# Machine-learning estimates for materials that may not exist (not simulated directly)

Q: What does an ML model of a dielectric-dependent hybrid + SOC give for NaNbO3/LaAlO3 on PbSn0.5Ti0.5O3(001) (remark: this method failed a lab check)?
A: The valence band offset Ev(NaNbO3) − Ev(LaAlO3) is 0.0 eV.

Q: What does an ML model of a dielectric-dependent hybrid + SOC give for KTaO3/BaSnO3 on KTaO3(001) (remark: this method failed a lab check)?
A: The valence band offset Ev(KTaO3) − Ev(BaSnO3) is 0.3 eV.